Q: What does ML-r2SCAN+rVV10 shifted to the HSE06 gap give for (Sn6H10O4Ti2)Cl2 (space group No. 2)?
A: The long-wavelength limit of the optical refractive index n∞ is 2.4.